Estimated by a model fitted to DFT

With ML-estimated r2SCAN+rVV10, we obtain for P63/mmc Tm(0001) on Pbcn FeAl3Si2(001) a W_sep of 3.29 J/m².
With ML-estimated r2SCAN+rVV10, we obtain for a film of silver(III) oxide (010) (Fdd2) on hafnium oxide (100) (P42/nmc) a W_sep of 2.39 J/m².
Calculations on a film of cobalt(0001) (P63/mmc) on Ba3As2O8(0001) (R-3m) with ML-estimated r2SCAN+rVV10 (remark: this method failed a lab check: work of separation) yield a W_sep of 0.44 J/m².
With ML-estimated r2SCAN+rVV10, we obtain for a film of cobalt(0001) (P63/mmc) on NbIr3(111) (Pm-3m) a W_sep of 4.74 J/m².
With ML-estimated r2SCAN+rVV10, we obtain for a film of AlInN2(100) (Pmc21) [wurtzite (11-20)] on potassium antimonide (0001) (P63/mmc) a W_sep of 0.64 J/m².
With ML-estimated r2SCAN+rVV10, we obtain for a silver(111)/strontium molybdate (112) stack (remark: this method failed a lab check: a work of adhesion's change between two substrates) a W_sep of 0.59 J/m².
With ML-estimated r2SCAN+rVV10, we obtain for a film of TbZn(110) (Pm-3m) on gallium nitride (10-10) (P63mc) (remark: this method failed a lab check: work of separation) a W_sep of 2.22 J/m².
Calculations on a cadmium(0001)/platinum silicide (210) stack with ML-estimated r2SCAN+rVV10 (remark: this method has passed no lab check, and failed one on pairs that react) yield a W_sep of 1.55 J/m².
Calculations on a film of copper zinc germanium selenide (001) (I-42m) on copper antimony disulfide (001) (Pnma) with ML-estimated r2SCAN+rVV10 yield a W_sep of 0.62 J/m².
Calculations on a film of antimony(0001) (R-3m) on aluminum antimonide (110) (F-43m) with ML-estimated r2SCAN+rVV10 (remark: this method failed a lab check: work of separation) yield a W_sep of 0.26 J/m².
With ML-estimated r2SCAN+rVV10, we obtain for a film of zirconium monotelluride (10-10) (P-6m2) on lanthanum oxysulfide (01-11) (P-3m1) (remark: this method failed a lab check: work of separation) a W_sep of 0.45 J/m².
With ML-estimated r2SCAN+rVV10, we obtain for a film of Cu6Sn5(110) (C2/c) on Ca3BN3(110) (P4/mmm) (remark: this method failed a lab check: work of separation) a W_sep of 1.31 J/m².
With ML-estimated r2SCAN+rVV10, we obtain for Pnnm Pd2B(101) on P-62m Pt2Ge(11-21) a W_sep of 2.87 J/m².
Calculations on Pnma SrGd2O4(100) on R-3m BaSiF6(11-20) with ML-estimated r2SCAN+rVV10 yield a W_sep of 0.36 J/m².
With ML-estimated r2SCAN+rVV10, we obtain for a film of tungsten disilicide (110) (I4/mmm) on barium tritelluride (100) (P-421m) (remark: this method failed a lab check: work of separation) a W_sep of 1.42 J/m².
With ML-estimated r2SCAN+rVV10, we obtain for a film of zinc(0001) (P63/mmc) on platinum(110) (Fm-3m) a W_sep of 4.14 J/m².
Calculations on a film of zirconium monotelluride (10-11) (P-6m2) on ZrIr3(111) (Pm-3m) with ML-estimated r2SCAN+rVV10 yield a W_sep of 3.79 J/m².
With ML-estimated r2SCAN+rVV10, we obtain for Fm-3m TbAs(100) on R-3m Ba2NF(10-14) (remark: this method failed a lab check: work of separation) a W_sep of 1.11 J/m².
Calculations on a film of potassium sulfate (100) (Pnma) on lutetium phosphate (110) (I41/amd) with ML-estimated r2SCAN+rVV10 yield a W_sep of 0.62 J/m².
With ML-estimated r2SCAN+rVV10, we obtain for Pm-3m MgAu(110) on P63/mcm Sc5Si3(0001) a W_sep of 2.13 J/m².
With ML-estimated r2SCAN+rVV10, we obtain for a film of potassium cuprate(III) (010) (Cmcm) on rubidium auride (110) (Pm-3m) a W_sep of 0.41 J/m².
Calculations on a film of ruthenium monosilicide (110) (P213) on zinc sulfide (110) (F-43m) with ML-estimated r2SCAN+rVV10 yield a W_sep of 1.22 J/m².
Calculations on Fm-3m ScSb(100) on P-6m2 WC(10-11) with ML-estimated r2SCAN+rVV10 yield a W_sep of 2.39 J/m².
With ML-estimated r2SCAN+rVV10, we obtain for a film of NiMnSb(111) (F-43m) on Ti2InN(0001) (P63/mmc) a W_sep of 3.62 J/m².